All values below are estimates from a machine-learned model of what the named method would give, not calculations or measurements. Some random noise has been added.

Within surrogate HSE06, the binding energy (positive if they attract) (between neutral defects) for Cd substituting for Ge next to N substituting for Si in zinc-blende SiGe (ordered alloy) comes to 2.08 eV.
For reference, the surrogate r2SCAN work of separation (relaxed separated slabs minus the joined interface, per unit area, with the impurity on its preferred side) for Ir (111) in contact with ZnGa$_2$O$_4$ (001) across an interface containing 2.9 atoms/nm² of sulfur (remark: not checked against measurements) is 0.1 J/m^2.
Surrogate r²SCAN+rVV10 puts the relaxed work of separation for TiN (001) on CoSi (110) with 6.5 nitrogen atoms per square nanometre where the two meet (remark: this method has passed no lab check, and failed one on pairs that react) at 1.6 J/m^2.
This section concerns the C3BiV cluster in Si, whose total binding energy (energy released on assembling the neutral cluster from isolated neutral defects) in surrogate HSE06 is 3.80 eV.
With surrogate r2SCAN, the segregation energy (negative when the best interface site is more stable than a site inside the semiconductor) for carbon on the Si sublattice at the interface of SiGe (110) with an overlayer of Ga (α-gallium) (remark: an idealized interface) is -0.9 eV.
Applied to iron replacing germanium adjacent to strontium replacing silicon (Fe_Ge–Sr_Si) in zinc-blende SiGe (atomically ordered alloy), surrogate HSE06 gives the E_b for neutral pair from neutral constituents (positive = bound) as 1.8 eV.
The surrogate HSE06 number for the binding energy (positive if they attract) (between neutral defects) of the zirconium–oxygen complex (Zr_{Ge}–O_{i}) in zinc-blende SiGe (ordered alloy) is about 2.3 eV.
Next is a vacancy of Zr next to Ru on Zr's site in monoclinic ZrO2 (P21/c), where surrogate HSE06 puts the E_bind for neutral defects (positive means attraction) at 1.89 eV.
Estimated binding energy Eb for neutral pair from neutral constituents (energy cost of separating the pair) for a F–Ru defect pair (Fᵢ–Ruᵢ) in zincblende GaAs (surrogate HSE06): 0.3 eV.
With surrogate r²SCAN+rVV10, the relaxed work of separation (impurity left on the energetically preferred surface) for the Sb (0001)/ZnO (10$\bar{1}$0) interface with 1.3e15 boron atoms per square centimetre (remark: this method failed a lab check: a work of adhesion's change between two substrates) is 1.3 J/m^2.
Based on surrogate HSE06, the binding energy (positive if they attract) (between neutral defects) for a H–Mn defect pair (H_i–Mn_Si) in silicon-I is estimated at 2.67 eV.
Entry for an overlayer of CuAu (101) on NaF (001) with 8.0 chlorine atoms per square nanometre at the buried interface (remark: this method failed a lab check: a work of adhesion's change between two substrates): surrogate r²SCAN+rVV10 relaxed separation energy per unit area = 0.50 J/m^2.
Modelling the Ni_i defect at the interface between Y and Si (110) (remark: an idealized interface) with surrogate r2SCAN, one finds that the interfacial segregation energy (energy at the preferred interface site, taking the semiconductor interior as zero) is -1.5 eV.
